Machine-learning estimates, not calculations

4H-SiC, complex of Mg substituting for Si and an extra, interstitial N atom by estimated HSE06 (remark: shallow levels aren't counted) → CBM-referenced depth of ε(+1/0) 2.57 eV